Properties predicted by machine learning for possibly hypothetical materials:

| Compound | Symmetry | Theory | Birefringence at 589 nm |
|---|---|---|---|
| F6MnZn2 | C2/c, no. 15 | ML-r2SCAN+U+rVV10 shifted to the HSE06 gap | 0.0162 |